Estimated by a model fitted to DFT

Within estimated r2SCAN+rVV10, lutetium(10-10) deposited on titanium trialuminide (001) is found to have an ideal work of separation of 3.14 J/m².
a film of barium(110) on Pd-ended PdCoO2(0001) (delafossite structure) was studied in estimated r2SCAN+rVV10 (remark: this method has passed no lab check, and failed one on pairs that react), where its ideal work of separation equals 2.94 J/m².
Within estimated r2SCAN+rVV10, HfIr3(111) deposited on LaPt2(111) is found to have an ideal work of separation of 4.18 J/m².
Within estimated r2SCAN+rVV10, copper germanide (001) deposited on lanthanum niobate (010) (remark: this method failed a lab check: work of separation) is found to have an ideal work of separation of 0.68 J/m².
ScNiBi(110) deposited on BaMg2P2(0001) was studied in estimated r2SCAN+rVV10, where its ideal work of separation equals 1.11 J/m².
Within estimated r2SCAN+rVV10, titanium aluminide (101) deposited on Ti3InN(100) is found to have an ideal work of separation of 3.31 J/m².
Within estimated r2SCAN+rVV10, tantalum dioxide (100) deposited on Co2MnAl(100) is found to have an ideal work of separation of 2.35 J/m².
F-43m ZnSe(110) on P4/nmm SrTiN2(001) was studied in estimated r2SCAN+rVV10, where its ideal work of separation equals 0.61 J/m².
Within estimated r2SCAN+rVV10, a film of beryllium(0001) on zirconium silicate (101) (zircon structure) (remark: this method failed a lab check: a work of adhesion's change between two substrates) is found to have an ideal work of separation of 1.19 J/m².
Within estimated r2SCAN+rVV10, MnPd(110) deposited on tantalum(V) nitride (001) (remark: this method failed a lab check: work of separation) is found to have an ideal work of separation of 2.2 J/m².
zirconium(0001) deposited on platinum(100) was studied in estimated r2SCAN+rVV10, where its ideal work of separation equals 6.58 J/m².
Within estimated r2SCAN+rVV10, Fe3Al2Si4(010) deposited on indium monoselenide (0001) (P63/mmc) (remark: this method failed a lab check: work of separation) is found to have an ideal work of separation of 1.16 J/m².
Within estimated r2SCAN+rVV10, CuPd(110) on LaOBr(001) (matlockite structure) (remark: this method failed a lab check: a work of adhesion's change between two substrates) is found to have an ideal work of separation of 0.58 J/m².
Ba3P4(010) deposited on InGaP2(100) [zincblende (110)] was studied in estimated r2SCAN+rVV10, where its ideal work of separation equals 0.98 J/m².
Within estimated r2SCAN+rVV10, terbium monotelluride (100) deposited on cuprous oxide (111) (remark: this method failed a lab check: work of separation) is found to have an ideal work of separation of 1.77 J/m².
Within estimated r2SCAN+rVV10, iron(111) deposited on cubic carbon(111) (remark: this method failed a lab check: work of separation) is found to have an ideal work of separation of 3.98 J/m².
potassium(100) deposited on La2TiO5(001) was studied in estimated r2SCAN+rVV10 (remark: this method failed a lab check: work of separation), where its ideal work of separation equals 0.54 J/m².
a film of Al3Sc(111) on dititanium nitride (110) (anti-rutile structure) was studied in estimated r2SCAN+rVV10 (remark: this method has passed no lab check, and failed one on pairs that react), where its ideal work of separation equals 2.96 J/m².
Within estimated r2SCAN+rVV10, Ti5Si4(001) deposited on Co2AlSi2(0001) is found to have an ideal work of separation of 3.36 J/m².
a film of Pt3Sn(111) on hafnium carbide (110) (rock salt structure) was studied in estimated r2SCAN+rVV10 (remark: this method has passed no lab check, and failed one on pairs that react), where its ideal work of separation equals 4.09 J/m².
I4/mmm NbGa3(112) on Pm-3m CsCl(100) was studied in estimated r2SCAN+rVV10 (remark: this method failed a lab check: work of separation), where its ideal work of separation equals 0.54 J/m².
Within estimated r2SCAN+rVV10, NdPdBi(110) deposited on SiC2N4(100) is found to have an ideal work of separation of 1.18 J/m².
Pnma TcP3(100) on 6H SiC(0001)B was studied in estimated r2SCAN+rVV10, where its ideal work of separation equals 3.68 J/m².
Within estimated r2SCAN+rVV10, a film of cerium(111) on lanthanum scandate (001) (orthorhombic perovskite structure) (remark: this method failed a lab check: a work of adhesion's change between two substrates) is found to have an ideal work of separation of 1.71 J/m².